# Predictions of a model fitted to DFT for real and hypothetical materials

| Formula | Symmetry | Method | Electronic part of the polarisability (αel) [Å³ per formula unit] |
|---|---|---|---|
| Ba3CaO4 | Cmmm | ML-hybrid DFT (HSE06) | 16.8 |
| ZnBe2Se3 | Imm2 | ML-hybrid DFT (HSE06) | 16.3 |
| MgS4Zn3 | No. 6 | ML-r2SCAN and r2SCAN+rVV10 | 21.4 |
| Au3H4MnNO6 | No. 146 | ML-hybrid DFT (HSE06) | 22.7 |
| Ag5F24LiPd3 | No. 1 | ML-hybrid DFT (HSE06) | 46.8 |
| ZnSi3O7 | R-3 | ML-r2SCAN+U and HSE06 | 10.8 |
| CoRb2S2 | No. 72 | ML-hybrid DFT (HSE06) | 16.2 |
| Ag3K2La3O2Se6 | No. 186 | ML-r2SCAN and r2SCAN+rVV10 | 61.2 |
| Co4Mn2O24Os3Pt6 | No. 31 | ML-r2SCAN+U and PBEsol+U | 64.2 |
| BiMg3Sb | No. 156 | ML-r2SCAN and r2SCAN+rVV10 | 26.4 |
| Bi2ORa4 | No. 107 | ML-r2SCAN and r2SCAN+rVV10 | 50.9 |
| ClKMoO5P | No. 129 | ML-r2SCAN+U and HSE06 | 13.7 |
| MgV3O8 | P1 | ML-r2SCAN+U and HSE06 | 18.2 |
| Ca2Mg3O18Pt6Zn | No. 2 | ML-hybrid DFT (HSE06) | 44.8 |
| F29K3Li2Y5 | No. 9 | ML-hybrid DFT (HSE06) | 33.6 |
| B4CdH16Zn | No. 2 | ML-r2SCAN and HSE06 | 16.6 |
| O7Pd2Y2 | No. 227 | ML-hybrid DFT (HSE06) | 20.2 |
| AgO4Te | No. 15 | ML-r2SCAN and HSE06 | 11.4 |
| MnO20P2Si3Ti6 | No. 11 | ML-hybrid DFT (HSE06) | 41.9 |
| Ca6Mg9Mn5Se8S12 | Fm-3m | ML-hybrid DFT (HSE06) | 72 |
| CrMg14O16Sn | No. 47 | ML-r2SCAN+U and HSE06 | 34.4 |
| BiLu2O6Sc | No. 87 | ML-hybrid DFT (HSE06) | 17.7 |
| lutetium fluoride (LuF3) | No. 227 | ML-DFT (r2SCAN) | 3.78 |
| BeFe4MnO8 | No. 216 | ML-hybrid DFT (HSE06) | 20.0 |